Estimates, from a fitted model

Columns: ML-estimated band gap [eV]; ML-estimated enthalpy of formation from the elements [eV/atom]; ML-estimated thermal conductivity k [W m⁻¹ K⁻¹]; ML-estimated linear coefficient of thermal expansion [10⁻⁶/K]; ML-estimated atomic volume Ω [Å³]
Sn₃Cd₂K₆Ba₄As₁₀: 0.97 -0.73 0.85 19.2 31.3
In₂GaAlAs₄: 1.19 -0.39 5.3 6.0 25.0
Cd₀.₈₆Zn₀.₁₄S: 2.54 -0.81 5.6 4.3 24.3
YbH₂O₂F: 4.65 -2.58 3.22 13.1 9.62
AgNdS₃: 1.71 -1.26 0.81 14.0 21.3
B₀.₁₃₅Ga₀.₁₈₂₅Al₀.₁₈₂₅In₀.₅P: 1.88 -0.37 4.30 5.6 21.4
CdSr₂Si₂O₇: 5.36 -3.03 2.07 9.5 13.91
Cu₆PS₅Ga: 1.71 -0.40 0.83 13.9 16.58
FeAgRb₂Cl₆: 1.84 -1.51 0.75 24.8 26.3
Zn₂SbGaSe₅: 1.97 -0.64 1.19 10.6 25.2
Mn3Ge3Fe2Se12: 1.36 -0.51 1.76 10.9 23.5
Fe₂CaGeS₄ (space group P3₁): 1.04 -0.96 1.30 14.3 19.53
Ho₂NaNO₆: 3.96 -2.48 1.87 17.4 12.11
Ba₂.₇Ca₀.₃In₂P₄O₁₆: 4.02 -2.81 1.94 11.4 13.79
Li2SrSnSe4: 2.25 -1.28 1.42 17.7 25.1
Mg0.3Mn0.7CN2: 3.63 -0.35 5.1 10.5 12.06